Surrogate-model predictions

cubic Au(100)/orthorhombic Cu$_{3}$Al(021) stack by ML-predicted r2SCAN+rVV10 -> work of separation 2.77 J/m²
Pbcm PbO(100) on P63/mmc MoTe2(0001) by ML-predicted r2SCAN+rVV10 -> work of separation 0.28 J/m²
orthorhombic Mo$_{2}$C(101)/orthorhombic CaBr$_{2}$(100) stack by ML-predicted r2SCAN+rVV10 (remark: this method failed a lab check: work of separation) -> work of separation 0.8 J/m²
cubic NdCd(111)/cubic ZrRu(110) stack by ML-predicted r2SCAN+rVV10 -> work of separation 2.8 J/m²
orthorhombic Fe$_{3}$Al$_{2}$Si$_{4}$(010)/cubic ThN(110) stack by ML-predicted r2SCAN+rVV10 -> work of separation 2.77 J/m²
cubic ErNiSb(110)/cubic CdTe(110) stack by ML-predicted r2SCAN+rVV10 -> work of separation 1.45 J/m²
cubic Ni$_{3}$Ge(111)/cubic Al(111) stack by ML-predicted r2SCAN+rVV10 -> work of separation 3.28 J/m²
P63/mmc TaS2(0001) on I-42m Zr3GeO8(101) by ML-predicted r2SCAN+rVV10 (remark: this method failed a lab check: work of separation) -> work of separation 0.51 J/m²
orthorhombic BaAg$_{2}$(011)/tetragonal ZrSiS(001) stack by ML-predicted r2SCAN+rVV10 -> work of separation 0.92 J/m²
Fm-3m Ag(110) on Pm-3m ZrRu(100) by ML-predicted r2SCAN+rVV10 -> work of separation 2.84 J/m²
monoclinic Te$_{2}$O$_{5}$(100)/cubic CdTe(111)A stack by ML-predicted r2SCAN+rVV10 -> work of separation 1 J/m²
hexagonal NbN(10$\bar{1}$0)/cubic Ir(100) stack by ML-predicted r2SCAN+rVV10 -> work of separation 3.16 J/m²
Im-3m Nb(110) on P212121 ZnO2H2(001) by ML-predicted r2SCAN+rVV10 (remark: this method failed a lab check: work of separation) -> work of separation 2.19 J/m²
Ru(0001) on LaInO3(001) (orthorhombic perovskite structure) by ML-predicted r2SCAN+rVV10 (remark: this method failed a lab check: a work of adhesion's change between two substrates) -> work of separation 2.05 J/m²
C2/m Pt3Si(110) on Cmc21 Ca3Ti2O7(110) by ML-predicted r2SCAN+rVV10 (remark: this method failed a lab check: work of separation) -> work of separation 1.32 J/m²
Ba(110)/Sc-terminated ScB$_{2}$(11$\bar{2}$1) (aluminium diboride structure) by ML-predicted r2SCAN+rVV10 (remark: this method has passed no lab check, and failed one on pairs that react) -> work of separation 1.15 J/m²
orthorhombic Ba$_{3}$P$_{4}$(010)/cubic Rb$_{2}$Se(110) stack by ML-predicted r2SCAN+rVV10 -> work of separation 0.6 J/m²
tetragonal Mo$_{2}$N(100)/tetragonal TiAl$_{3}$(112) stack by ML-predicted r2SCAN+rVV10 -> work of separation 3.24 J/m²
Pm-3m ScPd3(111) on Fm-3m PaAs(100) by ML-predicted r2SCAN+rVV10 -> work of separation 2.81 J/m²
tetragonal In(110)/cubic ZrIr$_{3}$(111) stack by ML-predicted r2SCAN+rVV10 -> work of separation 3.01 J/m²
hexagonal YSi$_{2}$(10$\bar{1}$0)/cubic Na(100) stack by ML-predicted r2SCAN+rVV10 -> work of separation 0.97 J/m²
TiSi$_{2}$(001) [Fddd]/cubic FeCo(110) stack by ML-predicted r2SCAN+rVV10 -> work of separation 4.43 J/m²
Pnma Ni3B(010) on Pnma LaBO3(100) by ML-predicted r2SCAN+rVV10 (remark: this method failed a lab check: work of separation) -> work of separation 1.73 J/m²
cubic YPtSb(110)/orthorhombic GdGaO$_{3}$(001) stack by ML-predicted r2SCAN+rVV10 -> work of separation 1.48 J/m²
tetragonal MnIr(112)/cubic K$_{2}$Pt(110) stack by ML-predicted r2SCAN+rVV10 (remark: this method failed a lab check: work of separation) -> work of separation 1.98 J/m²
orthorhombic CrB(021)/orthorhombic FeAl$_{3}$Si$_{2}$(100) stack by ML-predicted r2SCAN+rVV10 -> work of separation 4.44 J/m²
Pm-3m YB6(110) on Fm-3m ThO2(110) by ML-predicted r2SCAN+rVV10 (remark: this method failed a lab check: work of separation) -> work of separation 2.55 J/m²
cubic ThN(111)/cubic ZrRh$_{3}$(111) stack by ML-predicted r2SCAN+rVV10 -> work of separation 4.25 J/m²
tetragonal NbPd$_{3}$(001)/tetragonal Ta$_{2}$Se(001) stack by ML-predicted r2SCAN+rVV10 -> work of separation 1.39 J/m²
cubic Cs₂PtCl₆ (100)/β-TeO₃ (011̄2) interface by ML-predicted r2SCAN+rVV10 -> work of separation 0.39 J/m²
orthorhombic Ni$_{3}$B(010)/tetragonal IrO$_{2}$(100) stack by ML-predicted r2SCAN+rVV10 -> work of separation 3.7 J/m²
I-42d AgInS2(110) on F-43m ScAuSn(110) by ML-predicted r2SCAN+rVV10 -> work of separation 1.67 J/m²